Surrogate-model predictions

| Crystal | Symmetry | Case | Theory | Remark | Result |
|---|---|---|---|---|---|
| C-type Y2O3 | - | Ge replacing an Y atom paired with substitutional Mg on the Y sublattice | estimated HSE06 | - | binding energy of the -3 complex -0.24 eV |
| 2H-MoS2 | P63/mmc | Ga_Mo substitution paired with a Co interstitial | ML-predicted HSE06 | shallow levels aren't counted | transition level above valence band (0/-1) 0.15 eV |
| HfO2 | Pca21 | nearest-neighbor pair of an extra, interstitial Li atom and a F_O substitution | ML-estimated HSE06 | shallow levels aren't counted | transition level above valence band (+2/0) 5.13 eV |
| rhombohedral LaAlO3 | R-3c | Y on La's site next to interstitial Cl | ML-estimated HSE06 | - | stabilization energy of the pair in Y_La(0) + Cl_i(+1) → Y_La–Cl_i(+1) 0.33 eV |
| zinc-blende GaAs | - | C_As-Mg_Ga complex | ML-estimated HSE06 | - | binding energy associated with C_As(-1) + Mg_Ga(-1) → C_As–Mg_Ga(-2) -0.15 eV |
| InGaZnO4 | P2/m | Al on In's site next to interstitial Ga, an ordered alloy | estimated HSE06 | - | binding energy (positive if they attract) (between neutral defects) 0.77 eV |
| 3C-SiC | F-43m | Cl on C's site next to interstitial Li | ML-HSE06 | - | pair binding energy at total charge +3 -0.69 eV |
| ceria (CeO2) | Fm-3m | one In atom in place of a host Ce atom with Li substituting for Ce as its nearest neighbour | ML-estimated HSE06 | shallow levels aren't counted | ε(-2/-4) referenced to the valence band edge 1.73 eV |
| Al2O3 | - | -4 state of Ba(Al) diffusing via V(Al), θ-phase | ML-estimated HSE06 | - | migration barrier 2.98 eV |
| hexagonal La2O3 | P-3m1 | Sn_La substitution beside C replacing a La atom | ML-HSE06 | shallow levels aren't counted | thermodynamic charge transition level (0/-2) from the valence band 4.04 eV |
| zinc-blende AlAs | - | 0 state of He_int | ML-estimated r2SCAN | - | migration barrier 0.86 eV |
| HfZrO4 | Pc | vacancy of Zr next to a vacancy of Zr, an ordered alloy | ML-HSE06 | - | binding energy (positive if they attract) (v_Zr(0) + v_Zr(0) → v_Zr–v_Zr(0)) 1.46 eV |